TiAl24Si7C8N24 (Cm) by ML-r2SCAN meta-GGA → r2SCAN electronic dielectric constant 4.96
Ru3In2V3MgO12 (P2/m) by ML-r2SCAN meta-GGA → direction-averaged coefficient of linear thermal expansion (CLTE) at 300 K 6.1 ppm/°C